These calculated values have been blurred a little, so none is exact

crystal, symmetry, system, method, remark, result
wurtzite GaN, P63mc, C on Ga's site next to Li on Ga's site, approximate HSE06 hybrid DFT, the host may rearrange around C_Ga–Li_Ga(+2), transition level ε(+/2+) measured down from the CBM 2.59 eV
alpha-quartz silicon dioxide, -, Al_{Si} center, approximate HSE06 hybrid DFT, -, transition level ε(-/0) measured down from the CBM 6.85 eV
monoclinic hafnium dioxide, -, Nb_{Hf}-C_{O} pair, approximate HSE06 hybrid DFT, -, transition level ε(3+/4+) measured down from the CBM 3.47 eV
θ-aluminium oxide, -, Hf_{Al}-Hf_{Al} pair, approximate HSE06 hybrid DFT, the host may rearrange around Hf_Al–Hf_Al(-1); the host may rearrange around Hf_Al–Hf_Al(-2), transition level ε(2-/-) measured down from the CBM 0.91 eV